Estimated by a model fitted to DFT

## ZrHfO4 (No. 7), As_Hf-Zn_Zr, chemically ordered alloy
estimated HSE results
binding energy (positive if they attract) (As_Hf(-3) + Zn_Zr(-2) → As_Hf–Zn_Zr(-5)): -0.37 eV

## Si, P_Si-Pd_Si
surrogate HSE results
binding energy (positive if they attract) (P_Si(+1) + Pd_Si(-1) → P_Si–Pd_Si(0)): 0.85 eV

## β-Ga2O3 (C2/m), interstitial Cl next to interstitial Fe
ML-predicted HSE results
binding energy (positive if they attract) (Cl_i(+1) + Fe_i(+1) → Cl_i–Fe_i(+2)): -0.11 eV

## wurtzite AlN (P63mc), Ni on Al's site next to interstitial Na
ML-estimated HSE results
binding energy (positive if they attract) (Ni_Al(-1) + Na_i(+1) → Ni_Al–Na_i(0)): 0.88 eV